crystal; symmetry; system; theory; remark; result
CsZr₂Al₃N₆; C2/m; -; ML-r²SCAN; -; effective mass of a hole (m*h) 1.06 m₀
glassy Se₃₃Ga₁₀Si₇Ge₅₀; -; -; ML-r2SCAN+D3; a learned potential made the glass; estimated gap without tail states 1.40 eV
Cu5Pt2As; I4/mcm; -; ML-r²SCAN; -; formation energy -0.10 eV atom⁻¹
(100) MgAsS surface; P2₁/c; -; ML-r2SCAN+rVV10; -; ionization potential (IP) 4.95 eV
Rb₂CeCu₂Se₄; C2/m; neutral vacancy on the rubidium sublattice, under rubidium-rich conditions; ML-r2SCAN+rVV10; -; ΔEf 3.04 eV
PrNi4Ga; Cmmm; (010) surface; ML-r²SCAN; -; E_surf 1.68 J m⁻²
glassy 67.1SiO₂-15B₂O₃-13.2ZrO₂-4.8La₂O₃ (mol%); -; -; ML-r2SCAN with HSE06's shift; "a learned potential made the glass; this method failed a lab check"; estimated Tauc band gap 6.15 eV
Ba4Sc3AlGe4Rh2; P-3m1; -; ML-r²SCAN; -; formation energy -0.74 eV atom⁻¹
HfTi2Co4Sn2Sb; Imm2; (031) surface; ML-PBEsol; -; E_vac − EF 4.08 eV
LaZn(110) on Co₂FeGa(110); -; -; ML-r2SCAN+rVV10; this method failed a lab check; interface separation energy 2.90 J m⁻²
TlAu₃S₂; P-3m1; -; ML-r²SCAN; -; clamped-ion permittivity ε∞ computed with the r2SCAN functional 8.4
SrPd₆Te₄; P-6m2; -; ML-r²SCAN; -; elastic shear modulus 20.3 GPa
BaSe₄O₁₃; C2/c; -; ML-r²SCAN; -; static εr 7.2
Cr₉H₁₃Cl₂CoNS₂; P-1; -; ML-r2SCAN+rVV10; -; effective mass of a hole (m*h) 12.2 m₀
InP–AlSb heterointerface on a (001) InP substrate; -; -; ML-HSE06 with spin–orbit coupling; this method failed a lab check; valence band discontinuity ΔEv (positive if higher in InP) -0.90 eV
Zr₃In on Ga₂AsP(110); -; -; ML-r2SCAN with HSE06 band edges; this method failed a lab check; Ec − EF at the interface 0.91 eV
MgZn2Te3; Imm2; (010) surface; an ML model of the study of adsorption in HSE06+D4 (starting from r2SCAN's structures); -; HSE06+D4 adsorption energy of oxygen 1.46 eV
Cd3Al3NbSi2O14; P321; Pr on Cd's site; ML-HSE06; "further charges may be stable; 4f levels left out"; charge-state transition level (+/0) referenced to the VBM 4.29 eV
SiO₂/HfO₂ (amorphous, oxide dipole layer with Bi/Ti = 50/50); -; -; ML-r²SCAN; "a learned potential made the glass; this method failed a lab check; the HfO2 is largely crystalline"; threshold voltage shift ΔVth -0.402 V
glassy Si₀.₈Ca₀.₂O₀.₈₆₃N₀.₆₂₅; -; -; ML-r2SCAN+rVV10; a learned potential made the glass; Young's modulus of elasticity 121 GPa
Cs₂ScNi₃SnF₁₅; R-3m; -; ML-r²SCAN; -; effective mass of a hole (m*h) 23.8 m₀
C₂H₆N₆O₂; P2₁/c; hydrogen-site titanium; ML-r2SCAN with HSE06 band edges; further charges may be stable; charge-state transition level (+/0) referenced to the VBM 2.82 eV
largely disordered La₃Ru/a-ZrO₂; -; -; ML-r²SCAN; a learned potential made the glass; rigid work of separation 4.20 J m⁻²
Sr₀.₅Pb₀.₅TiO₃–CaSn₀.₂₅Ti₀.₇₅O₃ heterointerface on a (001) NaTaO₃ substrate; -; -; an ML model of a dielectric-dependent hybrid with spin–orbit coupling; this method failed a lab check; conduction band discontinuity ΔEc (positive if higher in CaSn₀.₂₅Ti₀.₇₅O₃) 0.30 eV